Crystal	Space group	Functional	Electron effective mass m* [mₑ]
MgNi$_2$F$_6$	P$\bar{3}$1m	ML-r²SCAN+U	17.8
Al$_2$Na$_3$OF$_7$	Imm2	ML-DFT (r2SCAN)	0.59
B2RuI2Br6	C2/m	ML-r²SCAN+U+rVV10	3.0
Sr2Nb2O7	P21	ML-DFT (r2SCAN)	1.46
Co$_3$LaCa$_2$O$_8$	P$\bar{3}$	ML-r²SCAN+U	4.0
C$_{20}$H$_{13}$BrO$_2$S	P$\bar{1}$	ML-r²SCAN+rVV10	6.7
Nb$_6$CoBa$_8$O$_{24}$	C2/m	ML-r²SCAN+U	1.15
ordered ZnSe$_{0.5}$Te$_{0.5}$	I$\bar{4}$2d	ML-r²SCAN+rVV10	0.123
O2H8N6NiS2	P21/c	ML-r²SCAN+rVV10	10.7
CoLiSiO$_4$	P$\bar{3}$	ML-r²SCAN+U	9.4
Rb5Na5Tl2I12	P-1	ML-r²SCAN+rVV10	0.85
Tl3AlS3	P21/m	ML-DFT (r2SCAN)	0.35
Fr2ZrBr6	P4/mmm	ML-r²SCAN+rVV10	2.01
Sr$_4$KSiS$_4$	Pban	ML-r²SCAN+rVV10	0.64
Ba$_8$Sb$_3$PBr$_4$	P6$_3$/mmc	ML-r²SCAN+rVV10	0.56
CaCdS$_2$	P$\bar{4}$m2	ML-DFT (r2SCAN)	0.30